Task: estimate the ML-r2SCAN+rVV10 with HSE06 band edges result for MnIr(110) (P4/mmm) on an Al₄CO₄(010) (Cmc2₁) substrate (remark: this method failed a lab check).
Answer: E_c − E_F at the interface 2.15 eV

Task: estimate the ML-r2SCAN+rVV10 with HSE06 band edges result for Pnma PdSi(011) on Fm-3m HfO2(110) (remark: this method failed a lab check).
Answer: E_c − E_F at the interface 1.33 eV

Task: estimate the ML-r2SCAN+rVV10 with HSE06 band edges result for Ta₂Ni(211) (I4/mcm) on a MgO(100) (Fm-3m) substrate (remark: this method failed a lab check).
Answer: E_c − E_F at the interface 2.41 eV

Q: What does ML-r2SCAN+rVV10 with HSE06 band edges give for HfSi(210) (Pnma) on a CaGe₂O₅(010) (P-1) substrate (remark: this method failed a lab check)?
A: The E_c − E_F at the interface is 0.52 eV.

Task: estimate the ML-r2SCAN+rVV10 with HSE06 band edges result for Pnma ZrGe(001) on F-43m CdTe(111)B (remark: this method failed a lab check).
Answer: E_c − E_F at the interface 0.41 eV

Q: What does ML-r2SCAN+rVV10 with HSE06 band edges give for Ag(111) (Fm-3m) on a La₂TiO₅(001) (Pnma) substrate (remark: this method failed a lab check)?
A: The E_c − E_F at the interface is 1.98 eV.

Task: estimate the ML-r2SCAN+rVV10 with HSE06 band edges result for NbAu₂(10-10) (P6/mmm) on a SnO₂(110) (P4₂/mnm) substrate, coincidence cell 3 (remark: this method failed a lab check).
Answer: E_c − E_F at the interface -0.44 eV

Task: estimate the ML-r2SCAN+rVV10 with HSE06 band edges result for Sm(0001) (P6₃/mmc) on a CaMoO₄(101) (I4₁/a) substrate (remark: this method failed a lab check; 4f levels left out).
Answer: E_c − E_F at the interface 0.32 eV